Surrogate-model predictions

## h-BN [P63/mmc], Ca on B's site next to Cd on B's site
estimated HSE06 results
binding energy for Ca_B(+1) + Cd_B(+1) → Ca_B–Cd_B(+2): 1.17 eV

## α-quartz SiO2, As on O's site next to C on Si's site
surrogate HSE06 results
binding energy, neutral complex from neutral partners: 2.24 eV

## β-Si3N4, Sc occupying one Si site adjacent to O at an interstitial site
surrogate HSE06 results
association energy for Sc_Si(0) + O_i(+1) → Sc_Si–O_i(+1): 1.3 eV

## hexagonal La2O3 [P-3m1], Hf on La's site next to interstitial vanadium (V, which isn't a vacancy)
estimated HSE results
Eb for (Hf_{La}–vanadium_{i})••• from Hf_{La}• + vanadium_{i}•• (energy released on pairing): 0.32 eV

## α-Al2O3, C substituting for Al next to Fe replacing an Al atom
estimated HSE06 results
association energy for C_Al(-3) + Fe_Al(-1) → C_Al–Fe_Al(-4): 0.53 eV

## HfZrO4 [Pc], substitutional S on the O sublattice next to an O_i interstitial, an ordered alloy
surrogate HSE06 results
pair binding energy at total charge +4: 3 eV

## beta-Ga2O3 [C2/m], first-neighbour pair formed by one C atom in place of a host O atom and the W_Ga substitutional defect
estimated HSE06 results
binding energy (positive if they attract) (C_O(0) + W_Ga(+2) → C_O–W_Ga(+2)): 0.77 eV

## cubic In2O3, single Ca atom replacing In with the Ba-on-In substitution as its nearest neighbour
estimated HSE06 results
binding energy with pair and constituents neutral: 0.83 eV